crystal & space group & theory & result \\
\hline
ScTe & Fm$\bar{3}$m, No. 225 & ML-r2SCAN+rVV10 & S-wave velocity V$_{S}$ 2.32 km s⁻¹ \\
Hf$_{3}$MnAl & Pm$\bar{3}$m, No. 221 & ML-r²SCAN & interband imaginary permittivity ε″ at 5 eV 8.48 \\